Machine-learning estimates, not calculations

formula	case	functional	remark	trap level Et − Ev (-1/-2) [eV]
4H-SiC	complex formed by gallium replacing silicon and hydrogen replacing silicon	surrogate HSE06	shallow levels aren't counted	0.88